A fitted model's guesses for possibly hypothetical materials

According to ML-r²SCAN with HSE06 band edges, HfCo on AlGaN2(0001) (remark: this method failed a lab check) has a φ$_{Bn}$ of 1.05 eV.